* amorphous Si86Hf14 oxynitride with 35% N: ML-r2SCAN with HSE06's shift (remark: a learned potential made the glass; this method failed a lab check) predicted optical band gap (Tauc) 4.50 eV
* film of Pt₃Mo on amorphous SiO₂: ML-r²SCAN (remark: a learned potential made the glass) W_sep (unrelaxed) 0.62 J/m^2